Predictions of a model fitted to DFT:

Y₆Ir₅Cu (space group P-6m2); ML-r2SCAN meta-GGA; plasma energy 3.32 eV
Ca7Sm7Y2Al7O31 (space group P42/mnm); ML-r2SCAN meta-GGA; mean linear CTE at 300 K 9.3 ppm/K
cubic ZnSe (110) deposited on rhombohedral RbYS₂ (10-11); ML-r²SCAN+rVV10 with HSE06 band edges; valence band lineup (ZnSe measured from RbYS₂) 0.37 eV
non-crystalline Ga₀.₅₉La₀.₂₂Sc₀.₁₉O₁.₅; ML-r2SCAN meta-GGA (remark: a learned potential made the glass); estimated band gap including tail states 3.67 eV
ZrSiTe/1L-InSe; ML-r²SCAN+rVV10 with HSE06 band edges (remark: this method failed a lab check); Schottky barrier to the conduction band 0.86 eV
Si₀.₈₁₂₅Ge₀.₁₈₇₅/Si heterojunction, strained to Ge (001); ML-HSE06 + spin-orbit coupling (remark: this method failed a lab check); conduction band lineup (Si measured from Si₀.₈₁₂₅Ge₀.₁₈₇₅) -0.14 eV
Ho2CdS4 (space group Fd-3m); ML-r2SCAN meta-GGA; average lattice thermal conductivity κL at 300 K without isotope scattering (Boltzmann transport equation, r2SCAN) 5.9 W/m-K
Cs₂KInAs₂ (space group Ibam); ML-r²SCAN+rVV10; estimated band gap 1.05 eV
(0001) CaAl₂Ge₂O₈ surface (space group P-3c1); ML-r2SCAN meta-GGA; E_vac − E_VBM 5.50 eV
HgSeS2 (space group Pmn21), S on Hg's site; ML-HSE06 hybrid DFT (remark: further charges may be stable); (0/+1) defect level above the top of the valence band 0.37 eV
ordered Zr₃Al₄.₅Ga₀.₅ZnNi₆ (space group P4/mmm); ML-r2SCAN meta-GGA; G-modulus 70 GPa
Mn2FeTaO6 (space group R3); ML-r²SCAN+U; formation enthalpy -2.38 eV atom⁻¹
SrMg₆Zn₆ (space group Immm); ML-HSE06 hybrid DFT; estimated band gap 0.00 eV
KBaZrTaO₆ (space group P-6m2); ML-r2SCAN meta-GGA; conduction-band effective mass 0.67 m_e
C14H12O8Se (space group P-1); ML-r²SCAN+rVV10; formation enthalpy -0.40 eV atom⁻¹
CeCu₂NpO₂S₂ (space group P4mm); ML-r2SCAN meta-GGA; conduction-band effective mass 1.23 m_e
RbAgSe4 (space group P212121), N on Se's site; ML-r²SCAN+rVV10 with HSE06 band edges (remark: further charges may be stable); acceptor ionization energy (-1/0) 1.14 eV
ordered Rb₀.₆Li₀.₄Br (space group Pnma); ML-r2SCAN meta-GGA; estimated band gap 4.93 eV
non-crystalline Te₀.₆₉Ti₀.₃₁OxNy (N/(N+O) = 0.38); ML-HSE06 hybrid DFT (remark: a learned potential made the glass); estimated band gap including tail states 2.48 eV
Lu3Si5 on ZnSe(110); ML-r2SCAN meta-GGA; energy per unit interface area -0.43 J m⁻²
(001) SiP₄Se₈ surface (space group P-4); ML-r²SCAN+rVV10; E_vac − E_VBM 5.71 eV
Nb₂Rh₂Al (space group Immm); ML-r2SCAN meta-GGA; estimated band gap 0.00 eV
amorphous In64Sb36 oxide; ML-r2SCAN meta-GGA (remark: a learned potential made the glass); low-frequency dielectric constant 15.6
Rb₁₀NaBi₃S₈O₄ (space group C2/m); ML-r²SCAN+rVV10; estimated band gap 1.66 eV
rhombohedral LaOF (0001) with a trigonal Er₂O₂Se (0001) overlayer; ML-r²SCAN+rVV10 (remark: this method failed a lab check); work of separation per unit area 1.55 J m⁻²
interface between TiTa and HfO₂; ML-r2SCAN meta-GGA (remark: a learned potential made the glass); unrelaxed Wad 3.84 J m⁻²
CeFe(PO₄)₂ (space group P-3); ML-r²SCAN+U and HSE06; ε∞ 3.37
non-crystalline Ti₀.₅₃Ge₀.₄₇O₂; ML-r²SCAN+rVV10 (remark: a learned potential made the glass); E-modulus 79 GPa
Y₁₄ZnHg₈Se₂S₂₈ (space group C2/m); ML-r²SCAN+rVV10 (remark: without LO-TO splitting); top zone-centre optical mode 363 1/cm
YMgNd₂Ga₂ (space group P-3m1); ML-r2SCAN meta-GGA; plasma energy 2.58 eV
AlCrW₂O₈ (space group P2/c); ML-r²SCAN+U; formation enthalpy -2.43 eV atom⁻¹
Sn₆UO₆(BO₃)₂ (space group Cmcm); ML-HSE06 hybrid DFT; estimated band gap 2.37 eV